Machine-learning estimates for possibly hypothetical materials (not first-principles results).

With ML-r²SCAN+rVV10, we obtain for amorphous Si0.69Nb0.31O2.155 (remark: a learned potential made the glass) a Young's modulus of 59 GPa.
With ML-r²SCAN+rVV10, we obtain for amorphous P52Ge18S30 (remark: a learned potential made the glass) a Young's modulus of 29.8 GPa.
With ML-r²SCAN+rVV10, we obtain for amorphous Hf63Ba23Fe14 oxide (remark: a learned potential made the glass) a Young's modulus of 94 GPa.
Calculations on Ni80Si9B11 glass with ML-DFT (r2SCAN) (remark: a learned potential made the glass; the modulus is about 15% above a fully relaxed glass's) yield a Young's modulus of 126 GPa.
Calculations on amorphous As0.22Sb0.18Se0.6 with ML-r²SCAN+rVV10 (remark: a learned potential made the glass) yield a Young's modulus of 16.7 GPa.
Calculations on amorphous B0.62K0.22Si0.1Al0.06O1.33 with ML-r²SCAN+rVV10 (remark: a learned potential made the glass) yield a Young's modulus of 29.9 GPa.
Calculations on amorphous Ge0.18Sb0.08Te0.24Se0.5 with ML-r²SCAN+rVV10 (remark: a learned potential made the glass) yield a Young's modulus of 16.3 GPa.
Calculations on amorphous Zn0.9Bi0.1O1.05 with ML-r²SCAN+rVV10 (remark: a learned potential made the glass) yield a Young's modulus of 78 GPa.
With ML-r²SCAN+rVV10, we obtain for amorphous La0.43Sc0.29Ba0.28O1.36 (remark: a learned potential made the glass) a Young's modulus of 68 GPa.
With ML-r²SCAN+rVV10, we obtain for amorphous B0.62Si0.17Ca0.17Ba0.04O1.48 (remark: a learned potential made the glass) a Young's modulus of 50.1 GPa.
With ML-r²SCAN+rVV10, we obtain for amorphous 62Al2O3-38B2O3 (mol%) (remark: a learned potential made the glass) a Young's modulus of 111 GPa.
Calculations on amorphous Ti0.53Zr0.47O2 with ML-r²SCAN+rVV10 (remark: a learned potential made the glass) yield a Young's modulus of 132 GPa.
With ML-r²SCAN+rVV10, we obtain for amorphous Sb14Te65S21 (remark: a learned potential made the glass) a Young's modulus of 19.5 GPa.
Calculations on amorphous Hf0.73Sn0.27O2 with ML-r²SCAN+rVV10 (remark: a learned potential made the glass) yield a Young's modulus of 143 GPa.
With ML-DFT (r2SCAN), we obtain for amorphous Fe0.79Y0.18B0.03 (remark: a learned potential made the glass; the modulus is about 15% above a fully relaxed glass's) a Young's modulus of 93 GPa.
With ML-r²SCAN+rVV10, we obtain for amorphous Ge19Se29S52 (remark: a learned potential made the glass) a Young's modulus of 11.7 GPa.
With ML-r²SCAN+rVV10, we obtain for amorphous Si75H25 at 1.901 g/cm³ (remark: a learned potential made the glass) a Young's modulus of 67 GPa.
Calculations on amorphous Pb0.63Nb0.26Ge0.11O1.5 with ML-r²SCAN+rVV10 (remark: a learned potential made the glass) yield a Young's modulus of 36.9 GPa.
Calculations on amorphous Ge0.21Te0.76Se0.03 with ML-r²SCAN+rVV10 (remark: a learned potential made the glass) yield a Young's modulus of 19.2 GPa.
Calculations on amorphous Co0.96La0.02P0.02 with ML-DFT (r2SCAN) (remark: a learned potential made the glass; the modulus is about 15% above a fully relaxed glass's) yield a Young's modulus of 147 GPa.
With ML-r²SCAN+rVV10, we obtain for amorphous Sn52Ge33Zn15 oxide (remark: a learned potential made the glass) a Young's modulus of 102 GPa.
With ML-DFT (r2SCAN), we obtain for amorphous Co0.71Nb0.17P0.12 (remark: a learned potential made the glass; the modulus is about 15% above a fully relaxed glass's) a Young's modulus of 167 GPa.
With ML-r²SCAN+rVV10, we obtain for amorphous K34Si34Sr18Hf14 oxynitride with 22% N (remark: a learned potential made the glass) a Young's modulus of 60 GPa.
Calculations on amorphous B0.32C0.48N0.2 (density 3.011 g/cm³) with ML-r²SCAN+rVV10 (remark: a learned potential made the glass) yield a Young's modulus of 550 GPa.